Approximate values: calculated results with some random noise added.

With the approximate r2SCAN functional, the segregation energy (from the interior of In0.5Al0.5As) for the N-on-As substitutional defect at the interface of In₀.₅Al₀.₅As on (001)-oriented In₀.₅Ga₀.₅As (0.72×10¹⁴ atoms/cm²) works out to 0.0 eV.
Our approximate HSE06 estimate of the segregation energy (from the interior of Si) for Mg_Si at the GaP/Si(001) heterointerface (1.69×10¹⁴ atoms/cm²) is about -1.6 eV.
When substitutional C on Ge or Si sites at the Si₀.₅Ge₀.₅/Ge(001) interface (1.55×10¹⁴ atoms/cm²) (remark: the alloy is an ordered stand-in) is treated with approximate r2SCAN, the segregation energy (from the interior of Si0.5Ge0.5) is about 0.0 eV.
Entry for interstitial Cu at the AlN/GaN(0001) interface (2.85×10¹⁴ atoms/cm²): approximate r2SCAN segregation energy (from the interior of AlN) = -0.55 eV.
Property: segregation energy (from the interior of Si0.75Ge0.25); system: Li as an interstitial at the interface of Si on Si0.75Ge0.25(001) (1.66×10¹⁴ per cm²) (remark: the alloy is an ordered stand-in); approximate r2SCAN value: about 0.0 eV.
The approximate HSE06 data give the segregation energy (from the interior of Si) for Tl_Ge or Tl_Si at the Ge/Si(111) interface (1.95×10¹⁴ atoms/cm²) as -0.4 eV.
In the case of Cu as an interstitial at the interface of Al0.25Ga0.75N on GaN(0001) (2.85×10¹⁴ per cm²), the segregation energy (from the interior of GaN) from approximate HSE06 is about -0.1 eV.
We report the approximate r2SCAN segregation energy (from the interior of Ge) for substitutional Mg on Ge or Si sites at the Si₀.₅Ge₀.₅/Ge(001) interface (0.78×10¹⁴ atoms/cm²) (remark: the alloy is an ordered stand-in) as 0.05 eV.
Estimated segregation energy (from the interior of Al0.25Ga0.75N) for interfacial Mg occupying Al or Ga lattice sites in the Al₀.₂₅Ga₀.₇₅N/GaN(0001) heterostructure (2.85×10¹⁴ atoms/cm²) (approximate HSE06): -0.09 eV.
